Estimates from a network trained on simulations (not simulated directly)

Task: estimate the ML model of a dielectric-dependent hybrid+SOC result for Ba₀.₅Pb₀.₅Zr₀.₅Sn₀.₅O₃/BaHf₀.₂₅Ti₀.₇₅O₃, (001) orientation, at the in-plane lattice constant of PrScO₃ (remark: this method failed a lab check).
Answer: barrier height for electrons going from the first layer to the second layer -1.26 eV

Q: What does an ML model of a dielectric-dependent hybrid+SOC give for SrTiO₃/LaSc₀.₅Lu₀.₅O₃, (001) orientation, at the in-plane lattice constant of CaZrO₃ (remark: this method failed a lab check)?
A: The barrier height for electrons going from the first layer to the second layer is 3.01 eV.

Task: estimate the ML model of a dielectric-dependent hybrid+SOC result for PbHf₀.₇₅Ti₀.₂₅O₃/LaSc₀.₇₅Y₀.₂₅O₃, (001) orientation, at the in-plane lattice constant of Ba₀.₅Sr₀.₅TiO₃ (remark: this method failed a lab check).
Answer: barrier height for electrons going from the first layer to the second layer 2.40 eV

Q: What does an ML model of a dielectric-dependent hybrid+SOC give for SrSnO3/LaScO3 on SrGeO3(001) (remark: this method failed a lab check)?
A: The barrier height for electrons going from the first layer to the second layer is 2.07 eV.

Task: estimate the ML model of a dielectric-dependent hybrid+SOC result for β-Al₁.₂₅In₀.₂₅Ga₀.₅O₃/β-AlIn₀.₅Ga₀.₅O₃, (2̄01) orientation, at the in-plane lattice constant of β-Al₀.₅Ga₁.₅O₃ (remark: this method failed a lab check).
Answer: barrier height for electrons going from the first layer to the second layer -0.52 eV

Q: What does an ML model of a dielectric-dependent hybrid+SOC give for β-AlGaO₃/β-Al₀.₇₅In₀.₅Ga₀.₇₅O₃, (010) orientation, at the in-plane lattice constant of β-Al₀.₅Ga₁.₅O₃ (remark: this method failed a lab check)?
A: The barrier height for electrons going from the first layer to the second layer is -1.24 eV.

Q: What does an ML model of a dielectric-dependent hybrid+SOC give for PbTiO3/K0.5Na0.5SbO3 on PrScO3(001) (remark: this method failed a lab check)?
A: The barrier height for electrons going from the first layer to the second layer is -1.88 eV.

Task: estimate the ML model of a dielectric-dependent hybrid+SOC result for β-Al0.75In0.25GaO3/β-Al1.5Ga0.5O3 on β-Ga2O3(001) (remark: this method failed a lab check).
Answer: barrier height for electrons going from the first layer to the second layer 0.82 eV

Task: estimate the ML model of a dielectric-dependent hybrid+SOC result for PbHfO₃/Sr₀.₅Pb₀.₅Sn₀.₅Ge₀.₅O₃, (001) orientation, at the in-plane lattice constant of YInO₃ (remark: this method failed a lab check).
Answer: barrier height for electrons going from the first layer to the second layer -1.18 eV

Task: estimate the ML model of a dielectric-dependent hybrid+SOC result for SrSnO₃/CaSnO₃, (001) orientation, at the in-plane lattice constant of GdScO₃ (remark: this method failed a lab check).
Answer: barrier height for electrons going from the first layer to the second layer 0.30 eV

Task: estimate the ML model of a dielectric-dependent hybrid+SOC result for β-Al₀.₅In₀.₅GaO₃/β-Al₀.₇₅In₀.₂₅GaO₃, (010) orientation, at the in-plane lattice constant of β-Ga₂O₃ (remark: this method failed a lab check).
Answer: barrier height for electrons going from the first layer to the second layer 0.64 eV

Task: estimate the ML model of a dielectric-dependent hybrid+SOC result for LaGa0.75Sc0.25O3/Ba0.5Sr0.5TiO3 on PbZr0.25Ge0.75O3(001) (remark: this method failed a lab check).
Answer: barrier height for electrons going from the first layer to the second layer -2.93 eV